# Values estimated by a neural network for known or invented materials (not first-principles results)

When InP/AlAs1−xSbx (x = 0.5) (substrate: GaAs(001)) is calculated with ML-HSE06 with spin–orbit coupling (remark: this method failed a lab check), the conduction-band offset (AlAs0.5Sb0.5 minus InP) is 0.25 eV.
We ran ML-HSE06 with spin–orbit coupling on InAs1−xPx (x = 0.4375)/MgS1−xSex (x = 0.375) (substrate: InP(001)) (remark: this method failed a lab check) and found that its conduction-band offset (MgS0.625Se0.375 minus InAs0.5625P0.4375) is 1.13 eV.
When InxAl1−xAs (x = 0.125)/AlAs1−xSbx (x = 0.375) (substrate: InP(001)) is calculated with ML-HSE06 with spin–orbit coupling (remark: this method failed a lab check), the conduction-band offset (AlAs0.625Sb0.375 minus In0.125Al0.875As) is 0.12 eV.
We ran ML-HSE06 with spin–orbit coupling on MgxZn1−xO (x = 0.3125)/AlxGa1−xN (x = 0.75) (substrate: ZnO(0001)) (remark: this method failed a lab check) and found that its conduction-band offset (Al0.75Ga0.25N minus Mg0.3125Zn0.6875O) is 0.80 eV.
When In0.3125Ga0.6875As0.75Sb0.25/Zn0.3125Cd0.1875Mg0.5S0.4375Se0.5625 on InP(001) is calculated with ML-HSE06 with spin–orbit coupling (remark: this method failed a lab check), the conduction-band offset (Zn0.3125Cd0.1875Mg0.5S0.4375Se0.5625 minus In0.3125Ga0.6875As0.75Sb0.25) is 0.54 eV.
When InxGa1−xAs (x = 0.625)/Al0.625Ga0.375As0.5Sb0.5 (substrate: InP(001)) is calculated with ML-HSE06 with spin–orbit coupling (remark: this method failed a lab check), the conduction-band offset (Al0.625Ga0.375As0.5Sb0.5 minus In0.625Ga0.375As) is 1.11 eV.
When AlAs1−xSbx (x = 0.9375)/GaAs1−xSbx (x = 0.5625) (substrate: Al0.9375Ga0.0625As(001)) is calculated with ML-HSE06 with spin–orbit coupling (remark: this method failed a lab check), the conduction-band offset (GaAs0.4375Sb0.5625 minus AlAs0.0625Sb0.9375) is 0.23 eV.
We ran ML-HSE06 with spin–orbit coupling on AlxGa1−xSb (x = 0.875)/In0.5Al0.4375Ga0.0625As0.4375Sb0.5625 (substrate: InAs(110)) (remark: this method failed a lab check) and found that its conduction-band offset (In0.5Al0.4375Ga0.0625As0.4375Sb0.5625 minus Al0.875Ga0.125Sb) is -0.48 eV.
We ran ML-HSE06 with spin–orbit coupling on Al0.875Ga0.125As0.5625P0.4375/GaAs (substrate: AlAs(110)) (remark: this method failed a lab check) and found that its conduction-band offset (GaAs minus Al0.875Ga0.125As0.5625P0.4375) is -0.06 eV.
We ran ML-HSE06 with spin–orbit coupling on InAs/Al0.125Ga0.875As0.125Sb0.875 (substrate: GaSb(001)) (remark: this method failed a lab check) and found that its conduction-band offset (Al0.125Ga0.875As0.125Sb0.875 minus InAs) is 0.83 eV.
We ran ML-HSE06 with spin–orbit coupling on GaAs1−xSbx (x = 0.25)/AlAs (substrate: AlP(110)) (remark: this method failed a lab check) and found that its conduction-band offset (AlAs minus GaAs0.75Sb0.25) is -0.22 eV.
We ran ML-HSE06 with spin–orbit coupling on In0.9375Al0.0625As0.5625P0.4375/GaAs0.4375P0.1875Sb0.375 on InP(001) (remark: this method failed a lab check) and found that its conduction-band offset (GaAs0.4375P0.1875Sb0.375 minus In0.9375Al0.0625As0.5625P0.4375) is 0.32 eV.
When Si0.25Ge0.75/MgS on Zn0.9375Cd0.0625Se(110) is calculated with ML-HSE06 with spin–orbit coupling (remark: this method failed a lab check), the conduction-band offset (MgS minus Si0.25Ge0.75) is 0.51 eV.
We ran ML-HSE06 with spin–orbit coupling on InAs0.125P0.875/In0.625Ga0.375As on GaSb(001) (remark: this method failed a lab check) and found that its conduction-band offset (In0.625Ga0.375As minus InAs0.125P0.875) is -0.37 eV.
When InxGa1−xP (x = 0.75)/MgS1−xSex (x = 0.3125) (substrate: GaSb(001)) is calculated with ML-HSE06 with spin–orbit coupling (remark: this method failed a lab check), the conduction-band offset (MgS0.6875Se0.3125 minus In0.75Ga0.25P) is 0.97 eV.
When In0.4375Al0.5625As/In0.25Al0.6875Ga0.0625As on In0.375Ga0.625As(001) is calculated with ML-HSE06 with spin–orbit coupling (remark: this method failed a lab check), the conduction-band offset (In0.25Al0.6875Ga0.0625As minus In0.4375Al0.5625As) is 0.18 eV.